The (11-23) surface of CsIrZnH6 in P312 was studied in ML-DFT-r2SCAN, where its E_vac − E_VBM equals 4.9 eV. Within ML-r2SCAN with hybrid band edges, an a-Y0.6Ta0.4O1.9 gate dielectric on GaAs (remark: a learned potential made the glass; this method failed a lab check) is found to have a CBO (insulator relative to the semiconductor) of 1.7 eV. Fr2BeSnTe4 in C2/c (temperature: 300) was studied in ML-DFT-r2SCAN, where its average lattice thermal conductivity κL at 300 K without isotope scattering (Boltzmann transport equation, r2SCAN) equals 0.31 W/m·K. Within ML-DFT-r2SCAN, a-Y57Se43 (at.%) (remark: a learned potential made the glass) is found to have a static k value of 17.